Approximate values: calculated results with some random noise added.

In the case of a SbI3(10-11) (R-3)/Sc4C3(100) (I-43d) stack, the work of separation from approximate r2SCAN+rVV10 is 2.01 J/m².
When an YB6(111) (Pm-3m)/ZnGa2O4(111) (Fd-3m) stack (remark: this method failed a lab check: work of separation) is treated with approximate r2SCAN+rVV10, the work of separation is about 2.12 J/m².
Based on approximate r2SCAN+rVV10, the work of separation for a ThGe(100) (Fm-3m)/PbS(100) (Fm-3m) stack (remark: this method failed a lab check: work of separation) is estimated at about 1.44 J/m².
The work of separation that approximate r2SCAN+rVV10 assigns to a Mo2C(010) (Pbcn)/TbMg(111) (Pm-3m) stack is about 4.1 J/m².
When a LiC(101) (Immm)/InSb(110) (F-43m) stack is treated with approximate r2SCAN+rVV10, the work of separation is 0.19 J/m².
Approximate r2SCAN+rVV10 puts the work of separation for a Tb(0001) (P6_3/mmc)/PbSe(100) (Fm-3m) stack (remark: this method failed a lab check: work of separation) at about 2.23 J/m².
Property: work of separation; system: P63/mcm Ti5Si3(10-10) on F-43m BN(110) (remark: this method failed a lab check: work of separation); approximate r2SCAN+rVV10 value: 3.3 J/m².
What does approximate r2SCAN+rVV10 give for the work of separation of an AuZn(100) (Pm-3m)/PbO(100) (Pbcm) stack (remark: this method failed a lab check: work of separation)? about 0.25 J/m².
The entry for the interface between W(110) and Pt2Si(112) records the approximate r2SCAN+rVV10 work of separation as 4.30 J/m².
We report the approximate r2SCAN+rVV10 work of separation for a GaN(110) (F-43m)/PbS(100) (Fm-3m) stack as about 0.35 J/m².
In the approximate r2SCAN+rVV10 description of a LaSb(100) (Fm-3m)/YRh2(100) (Fd-3m) stack, the work of separation is about 2.5 J/m².
Applied to a CuInS2(101) (I-42d)/SiO2(110) (I-42d) stack, approximate r2SCAN+rVV10 gives the work of separation as 1.33 J/m².
Checked the approximate r2SCAN+rVV10 work of separation for a PbSe(110) (Fm-3m)/ZnS(110) (F-43m) stack and got about 0.48 J/m².
In approximate r2SCAN+rVV10, the work of separation associated with a ZrO2(110) (Fm-3m)/ZnAl2S4(110) (Fd-3m) stack is 0.60 J/m².
Entry for Pm-3m LaSn3(111) on R-3m Bi2GeTe4(0001) (remark: this method failed a lab check: work of separation): approximate r2SCAN+rVV10 work of separation = 0.2 J/m².
As for a TaRuSb(100) (F-43m)/Sr2TiO4(001) (I4/mmm) stack, the work of separation with approximate r2SCAN+rVV10 comes out at about 1.16 J/m².
Note that the approximate r2SCAN+rVV10 work of separation for an AlInN2(100) (Pmc2_1) [wurtzite (11-20)]/LaYO3(110) (Pnma) stack is about 2.54 J/m².
